All values below are estimates from a machine-learned model of what the named method would give, not calculations or measurements. Some random noise has been added.

Note that the ML-predicted HSE06 defect-pair binding energy for Te at a site normally held by O in the first coordination shell of a single Sb atom replacing O in GeO2 (P3121) (remark: all defects neutral) is 0.07 eV.
Based on ML-predicted HSE06, the defect binding energy (pair and separate parts all uncharged, positive means bound) for H at a site normally held by O next to substitutional B on the Al site in θ-Al2O3 is estimated at about 1.16 eV.
If ML-predicted HSE06 is used for ZrSiO4 (I41/amd) with the Ru_i defect sitting right next to one Re atom in place of a host Zr atom, the resulting neutral-pair binding energy is about 5.36 eV.
Note that the ML-predicted HSE06 defect-pair binding energy (all species neutral, positive for attraction) for one S atom in place of a host C atom immediately neighbouring interstitial Na in C (Fd-3m) is 1.4 eV.
For the Na-on-Cd substitution paired with an interstitial Fe atom at nearest-neighbour distance in zinc-blende CdTe, the defect binding energy (pair and separate parts all uncharged, positive means bound) expected from ML-predicted HSE06 is 1.5 eV.
ML-predicted HSE06 binding energy (separated minus paired, all defects neutral) for Ag at an interstitial site directly beside an interstitial vanadium atom in zinc-blende BAs: about 0.9 eV.
Estimated association energy (energy released on pairing, with all species neutral) for the nearest-neighbour pair of an interstitial Zn atom and the Te_N substitutional defect in AlN (P63mc) (ML-predicted HSE06): -0.2 eV.
For a system consisting of interstitial Cu and Cu substituting for Al on neighbouring sites in Al2O3 (C2/m), the ML-predicted HSE06 pair binding strength (energy by which the neutral pair lies below its separate neutral constituents) is 5.7 eV.
